These calculated values have been blurred a little, so none is exact.

The solute segregation energy ΔE_seg referenced to a bulk-like site in Ge for zinc occupying the germanium site at the interface of GaAs grown on (001)-oriented germanium (incorporated dose: 1.55x10^14 at/cm2), according to approximate HSE06, is about -0.7 eV.
The free energy of grain boundary segregation that approximate r2SCAN assigns to strontium in aluminum at 500 K is about -1.90 eV.
At the approximate HSE06 level, the (-1/-2) thermodynamic transition level above the valence band edge for Zn on Al's site next to a vacancy of Al in α-Al2O3 (R-3c) (remark: Zn_Al–v_Al can rearrange into a lower defect) is about 2.05 eV.
Property: valence band offset (GaAs0.9375P0.0625 relative to In0.75Ga0.25P); system: GaAs0.9375P0.0625/In0.75Ga0.25P on GaAs(001); approximate HSE06 + SOC value: 0.38 eV.
